# Output of a DFT surrogate for possibly hypothetical materials

ML-r2SCAN meta-GGA predicts that PtGaSn4 in P4/mmm, tetragonal has a lowest bare plasma energy over all polarisations of 5.57 eV.

ML-r2SCAN meta-GGA gives ordered Hg0.125Zn0.875Se in F-43m, cubic a B/G of 2.42.

ML-r2SCAN meta-GGA predicts that Ag2ZnSiTe2S2 in C2, monoclinic has an effective g33 along the optimum direction of 52 mV m/N.

ML-r2SCAN meta-GGA predicts that C3H9Li2NO7S in P-1, triclinic has a bandgap (r2SCAN, SOC not included) of 5.80 eV.

ML-r²SCAN+rVV10 predicts that TiS2 in R-3m, rhombohedral has a first moment of the normalized phonon density of states of 235 cm^-1.

ML-r²SCAN+U predicts that Ca2MnTe4O10H2 in P-1 has a Debye temperature from the mean phonon frequency of 871 K.

ML-r²SCAN + spin-orbit coupling predicts that Sc2(SeO3)3·3H2O in R3c, rhombohedral has a r2SCAN band gap with spin-orbit coupling of 5.01 eV.

ML-r²SCAN+rVV10 predicts that a t-HfO2(001)/h-YInO3(10-10) stack has a shortest nearest-neighbour distance across the interface of 2.05 Å.

ML-HSE06 hybrid DFT gives Ba5Sc2C4S8 in Cmce, orthorhombic a predicted band gap in the presence of spin-orbit coupling of 1.91 eV.

ML-r²SCAN+rVV10 predicts that Sr(111) deposited on MgO(001) has an interfacial spacing d of 3.10 Å.

ML-r2SCAN meta-GGA gives La2NiPt3Bi4 in P-4m2, tetragonal an absorptive part of the interband relative permittivity at 1.25 eV of 24.2.

ML-r²SCAN+rVV10 gives NiSnSb2 in I-42d a first moment of the normalized phonon density of states of 135 cm^-1.